Rough figures, taken from calculations and perturbed at random

HfZrO4 in No. 7, Mg_{Hf}–C_{O} center, chemically ordered alloy by approximate hybrid DFT (HSE06) (remark: the host may rearrange around C_O(+4)) → complex binding energy for C_{O}^+4 + Mg_{Hf}^-2 ⇌ (C_{O}-Mg_{Hf})^+2 (positive if bound) 2.58 eV